Q: What does ML-r²SCAN on a learned potential's paths give for vacancy-mediated Sr self-diffusion in SrTiO3 in P4mm (ion charge: 2, path: the easiest)?
A: The migration barrier is 4.05 eV.